# Learned estimates of DFT results for real and hypothetical materials (not simulated directly)

[ML-HSE] AcFO (No. 166), (0001) slab, from the bulk band edges: ionization potential = 6.41 eV